Machine-learning estimates, not calculations

Crystal & Method & Work of separation [J/m²] \\
\hline
TiSi₂(010) [Cmcm] grown on tetragonal TiAl₃(001) & estimated r²SCAN+rVV10 & 3.57 \\
D022 NbGa₃(112) grown on bcc Nb(110) & estimated r²SCAN+rVV10 & 3.81 \\